Estimates for ideal, clean interfaces

With surrogate r²SCAN+rVV10, we obtain for Fm-3m Cu(110) on I-42m Cu2CdSnS4(103) (remark: this method failed a lab check: work of separation) a work of separation of 1.77 J/m². With surrogate r²SCAN+rVV10, we obtain for cubic platinum(111) on hexagonal vanadium diboride (10$\bar{1}$1) a work of separation of 3.83 J/m². Calculations on hexagonal Ta$_3$AlC$_2$(0001) on cubic yttrium dihydride (111) with surrogate r²SCAN+rVV10 yield a work of separation of 2.45 J/m². Calculations on tetragonal pentatungsten trisilicide (110) on hexagonal tungsten carbide (11$\bar{2}$0) with surrogate r²SCAN+rVV10 yield a work of separation of 4.81 J/m². Calculations on orthorhombic LaRh(001) on orthorhombic bismuth indate (010) with surrogate r²SCAN+rVV10 (remark: this method failed a lab check: work of separation) yield a work of separation of 2.18 J/m². Calculations on hexagonal cadmium sulfide (10$\bar{1}$0) on cubic silver bromide (100) with surrogate r²SCAN+rVV10 yield a work of separation of 0.57 J/m². Calculations on rhombohedral Zr$_3$O(0001) on cubic sodium chloride (110) with surrogate r²SCAN+rVV10 (remark: this method failed a lab check: work of separation) yield a work of separation of 0.74 J/m². Calculations on cubic TiIr$_3$(110) on cubic dysprosium oxide (110) with surrogate r²SCAN+rVV10 (remark: this method failed a lab check: work of separation) yield a work of separation of 2.35 J/m².